Task: estimate the ML-r2SCAN result for a-Nb$_{0.46}$Se$_{0.28}$W$_{0.26}$ (remark: a learned potential made the glass).
Answer: DC dielectric constant 18.4